Values estimated by a neural network for materials that may not exist:

a-Hf$_{0.57}$Al$_{0.23}$Zr$_{0.13}$La$_{0.07}$O$_{1.084}$N$_{0.51}$ by ML-r2SCAN (remark: a learned potential made the glass) → static dielectric constant 20.9
amorphous 37.9Al$_{2}$O$_{3}$-41.4TiO$_{2}$-20.7HfO$_{2}$ (mol%) by ML-r2SCAN (remark: a learned potential made the glass) → static dielectric constant 15.1
amorphous Mn51Te20Se29 by ML-r2SCAN (remark: a learned potential made the glass) → static dielectric constant 16.2
amorphous 80.2SiO$_{2}$-15La$_{2}$O$_{3}$-4.8P$_{2}$O$_{5}$ (mol%) by ML-r2SCAN (remark: a learned potential made the glass) → static dielectric constant 8.0
amorphous As36Ge14Se34Te16 by ML-r2SCAN (remark: a learned potential made the glass) → static dielectric constant 13.1
amorphous Si92Te8 oxide by ML-r2SCAN (remark: a learned potential made the glass) → static dielectric constant 4.22
amorphous 24.2In$_{2}$O$_{3}$-38.5SiO$_{2}$-37.3ZnO (mol%) by ML-r2SCAN (remark: a learned potential made the glass) → static dielectric constant 11.0
amorphous Lu69Fe20Ta11 oxide by ML-r2SCAN (remark: a learned potential made the glass) → static dielectric constant 16.4